Values estimated by a neural network for possibly hypothetical materials:

Formula, Space group, Theory, Remark, Result
amorphous SiO2/HfO2 gate stack with 75% Sn–25% Ta oxide dipole layer, -, ML-DFT-r2SCAN, a learned potential made the glass; this method failed a lab check; the HfO2 is largely crystalline, ΔVth -0.09 V
amorphous Y52W48 (at.%), -, ML-DFT-r2SCAN, a learned potential made the glass, formation energy per atom (E_form) 0.4 eV/atom
hexagonal PrBr3(10-10) covered by tetragonal NbGa3(101), -, ML-r²SCAN+rVV10 with HSE06 band edges, this method failed a lab check; 4f levels left out, barrier height ΦBn 1.1 eV
monoclinic MoMg2NiO6, "P2/c, #13", ML-DFT-HSE06, -, estimated band gap 3.1 eV
Er2(SeO3)3, P-1, ML-DFT-HSE06, 4f levels left out, estimated band gap 5.5 eV
triclinic Sn2Cu3Nb10Li2Na3S20, "P1, #1", ML-evGW0, -, estimated band gap 1.1 eV
CaY3O2N2, C2/m, ML-DFT-r2SCAN, -, B0 152 GPa
Ag(100)/arsenene monolayer junction, -, ML-r²SCAN+rVV10 with HSE06 band edges, this method failed a lab check, barrier height ΦBn 0.5 eV